{"formula": "AgScSiS4", "sg": "Imma, No. 74", "xc": "ML-r²SCAN", "elastic shear modulus [GPa]": 29.6}
{"formula": "Lu2Cu(SO4)2(SeO3)2", "sg": "P-1, No. 2", "xc": "ML-r²SCAN", "remark": "without LO-TO splitting", "top zone-centre optical mode [1/cm]": 1210}
{"formula": "Mn5Ti5O14", "sg": "P1, No. 1", "xc": "ML-GGA-PBEsol", "estimated band gap [eV]": 0.00}
{"formula": "Al3Mo on amorphous ZrO2", "xc": "ML-r²SCAN", "remark": "a learned potential made the glass", "ideal work of separation with unrelaxed surfaces [J m-2]": 1.90}
{"formula": "Ge–As–Se glass (7 at.% Ge, 18 at.% As and 75 at.% Se)", "xc": "ML-r2SCAN+rVV10", "remark": "a learned potential made the glass", "ΔE_form [eV per atom]": -0.03}
{"formula": "MgAg2PdAu2", "sg": "P4/mmm, No. 123", "xc": "ML-r²SCAN", "enthalpy of formation [eV per atom]": -0.30}
{"formula": "2L-HfSe3", "xc": "ML-r2SCAN+rVV10", "remark": "this method failed a lab check", "work of separation [J m-2]": 0.339}
{"formula": "Ta0.56Ba0.25Al0.19Ox glass", "xc": "ML-r²SCAN", "remark": "a learned potential made the glass", "ε_s": 14.4}
{"formula": "platinum (111)–rutile-type silica (110) interface", "xc": "ML-r2SCAN+rVV10 with HSE06 band edges", "Schottky barrier Φ_n [eV]": 4.14}
{"formula": "As–Sb–Te–Se glass (50 at.% As, 16 at.% Sb, 29 at.% Te and 5 at.% Se)", "xc": "ML-r2SCAN+rVV10", "remark": "a learned potential made the glass", "ρ [g/cm^3]": 5.41}
{"formula": "amorphous Hf0.9La0.1O1.67N0.19/gallium nitride heterojunction", "xc": "ML-r2SCAN with hybrid band edges", "remark": "a learned potential made the glass; this method failed a lab check", "electron tunneling barrier [eV]": 1.63}
{"formula": "CsSb(PO4)2", "sg": "P-3", "case": "N on O's site", "xc": "ML-r2SCAN with HSE06 band edges", "remark": "further charges may be stable", "ε(+1/0) − E_v [eV]": 0.62}
{"formula": "YHfZr4GeNbO16", "sg": "P-42m, No. 111", "xc": "ML-r²SCAN", "direction-averaged coefficient of linear thermal expansion (CLTE) at 300 K [10⁻⁶/K]": 8.8}
{"formula": "Gd2Te5", "sg": "Cmcm, No. 63", "xc": "ML-r2SCAN+U+rVV10", "estimated band gap [eV]": 0.00}
{"formula": "TiMoP", "sg": "Pnma, No. 62", "case": "Mo_Ti + Ti_Mo antisite pair, charge: 0", "xc": "ML-r²SCAN", "antisite pair formation energy (nearby sites) [eV]": 1.20}
{"formula": "Y2ZnTiO6", "sg": "P21/c, No. 14", "xc": "ML-r²SCAN", "m_h* [m₀]": 2.06}
{"formula": "Li3AgIn4Se4S4", "sg": "R3m, No. 160", "xc": "ML-HSE", "estimated band gap [eV]": 0.86}
{"formula": "Y0.35Mg0.35Si0.3Ox glass", "xc": "an ML model of a learned potential", "ρ [g/cm^3]": 3.78}
{"formula": "Al0.63La0.28Ti0.09Ox glass", "xc": "ML-r2SCAN+rVV10", "remark": "a learned potential made the glass", "ρ [g/cm^3]": 4.31}
{"formula": "Pm-3m CsPbBr3(100) on F-43m CdTe(110)", "xc": "ML-r2SCAN+rVV10 with HSE06 band edges", "barrier height for holes going from CsPbBr3 to CdTe [eV]": 0.01}
{"formula": "YIr2 on InP(110)", "xc": "ML-r²SCAN", "interface energy E_int [J m-2]": 0.24}
{"formula": "Ca(H2PO4)2", "sg": "Pccn", "xc": "ML-r²SCAN", "elastic shear modulus [GPa]": 24.6}
{"formula": "amorphous Sr0.6Pa0.4O1.6/silicon heterojunction", "xc": "ML-r2SCAN with hybrid band edges", "remark": "a learned potential made the glass; this method failed a lab check", "electron tunneling barrier [eV]": 1.37}
{"formula": "Mg2TaAg3As4", "sg": "P-42m, No. 111", "xc": "ML-HSEsol", "static dielectric constant ε_0": 10.4}